# Surrogate-model predictions for known or invented materials

crystal & symmetry & functional & vibrational free energy (1000 K) [meV/atom] \\
\hline
Ca$_{6}$MoO$_{8}$ & Fm$\bar{3}$m, cubic & ML-r2SCAN+U & -228 \\
TiNi$_{2}$P$_{4}$ & Immm, orthorhombic & ML-r2SCAN & -266 \\